Neural-network predictions for real and hypothetical materials.

Task: estimate the ML-r2SCAN+rVV10 result for Ba2Ag2TeSe2 (space group R-3c, no. 167) (temperature: 300).
Answer: mean lattice thermal conductivity with one isotope of each element at 300 K by the Boltzmann equation in r2SCAN 0.67 W/(m K)

Task: estimate the ML-r2SCAN+rVV10 with HSE06 band edges result for Au(111) on MgCO3(10−14) (calcite structure).
Answer: electron barrier 3.50 eV

Q: What does ML-HSE06 give for MnGa4O8 (space group C2/m, no. 12)?
A: The estimated band gap is 3.48 eV.

Q: What does ML-r2SCAN+rVV10 give for a neutral N vacancy in Mn3AuN (space group Pm-3m) (N-rich)?
A: The formation energy is 2.27 eV.

Q: What does ML-r2SCAN give for the (110) surface of Mg27SSe26 (space group F-43m)?
A: The ionization energy is 6.38 eV.

Q: What does ML-r2SCAN+rVV10 with HSE06 band edges give for a film of fcc Al(110) on rhombohedral NiCl2(0001) (remark: this method failed a lab check)?
A: The electron barrier is 1.09 eV.

Task: estimate the ML-r2SCAN with HSE06 band edges result for indium on the calcium site in Ca3In3PI4 (space group Cmc21, no. 36) (remark: further charges may be stable).
Answer: transition level above valence band (+1/0) 0.22 eV

Q: What does ML-RPBE give for the (110) surface of Ac4Ir6O19 (space group I23)?
A: The adsorption energy of O by RPBE is 0.98 eV.

Q: What does ML-r2SCAN+rVV10 with HSE06 band edges give for a film of CsCl-type TmTl(100) on monoclinic Li3TaO4(010) (remark: this method failed a lab check; 4f levels left out)?
A: The electron barrier is 0.74 eV.

Task: estimate the ML-r2SCAN result for Ti2Pd3 deposited on CdZnTe2(110).
Answer: interface energy 0.52 J/m²

Q: What does ML-HSE06 + SOC give for the interface of GaSb with InAs1−xPx (x = 0.5) grown on InP(001) (remark: this method failed a lab check)?
A: The electron barrier from the first layer into the second is -0.78 eV.

Task: estimate the ML-r2SCAN with HSE06's shift result for P2O5-SiO2-Nb2O5 glass (molar ratio 52:37.4:10.6) (remark: a learned potential made the glass; this method failed a lab check).
Answer: estimated Tauc gap 4.50 eV

Q: What does ML-r2SCAN+rVV10 give for Si0.19B0.36N0.3H0.15 glass (mass density 2.310 g cm⁻³) (remark: a learned potential made the glass)?
A: The Young's modulus is 165 GPa.

Task: estimate the ML-r2SCAN result for LuZrMnB6 (space group Pmma, no. 51).
Answer: mean linear thermal expansion at 300 K 6.1 ppm/K

Q: What does ML-DD-RSH-CAM give for interstitial H in NdPS (space group Pnma) (remark: further charges may be stable; 4f levels left out)?
A: The transition level above valence band (+1/0) is 0.75 eV.

Q: What does ML-HSE06 give for fluorine incorporated on the tellurium sublattice in PtHfTeSe6 (space group P1, no. 1) (remark: further charges may be stable)?
A: The transition level above valence band (+1/0) is 0.25 eV.